Machine-learning estimates, not calculations

zinc-blende AlSb(100) on top of orthorhombic ThSe2(100) was studied in surrogate r2SCAN+rVV10, where its interface separation energy equals 1.1 J/m².